Predictions of a model fitted to DFT for known or invented materials:

When amorphous Ta48La33Si19 oxide is calculated with ML-DFT-r2SCAN (remark: a learned potential made the glass), the predicted electronic band gap taking tail states into account is 4.00 eV.
We ran ML-DFT-r2SCAN on amorphous Si59Al37Y4 oxide (remark: a learned potential made the glass) and found that its predicted electronic band gap taking tail states into account is 4.65 eV.